Estimated by a model fitted to DFT

{"compound": "Fe(110) on top of SnO2-terminated BaSnO₃(001) (cubic perovskite structure)", "method": "surrogate r2SCAN+rVV10", "remark": "this method failed a lab check: a work of adhesion's change between two substrates", "separation work [J/m^2]": 2.36}
{"compound": "film of NiSb₂(101) on VN(100)", "method": "surrogate r2SCAN+rVV10", "ideal work of separation (W_sep) [J/m^2]": 1.13}
{"compound": "film of LaPt₂(111) on PrCd(111)", "method": "surrogate r2SCAN+rVV10", "ideal work of separation (W_sep) [J/m^2]": 3.02}
{"compound": "film of ScGe₂(010) on K₂SO₄(001)", "method": "surrogate r2SCAN+rVV10", "remark": "this method failed a lab check: work of separation", "ideal work of separation (W_sep) [J/m^2]": 0.52}